formula	space group	functional	imaginary part of the interband dielectric function at 0.5 eV
Sc5Pt3	I4/m	ML-DFT-r2SCAN	67
ordered Sc2ZnGa0.5In0.5	#166	ML-DFT-r2SCAN	15.4
Sn4AuAg2	#12	ML-DFT-r2SCAN	109
LaNi5Rh2	I4/mmm	ML-DFT-r2SCAN	84
Al2Rh3Mn	#123	ML-DFT-r2SCAN	32.5
Sc8Al12In3Ga7	C2/m	ML-DFT-r2SCAN	84
Te4Ni3In	P4/mmm	ML-DFT-r2SCAN	67
Cu4In9Mg2La9	#2	ML-DFT-r2SCAN	61
Br4Co5	#139	ML-DFT-r2SCAN	8.4
In3AsS2	Immm	ML-r2SCAN+rVV10	22.3
CaY2Au	P4/mmm	ML-DFT-r2SCAN	52
Mg4CuGa5	P4/mmm	ML-DFT-r2SCAN	94
ZnIr2Mg6	#69	ML-r2SCAN+rVV10	60
Cu4NiCa5	#131	ML-DFT-r2SCAN	36.5
Nb2PSe2	P63/mmc	ML-DFT-r2SCAN	21.9
ordered NbCrMo2.5W0.5	#150	ML-DFT-r2SCAN	88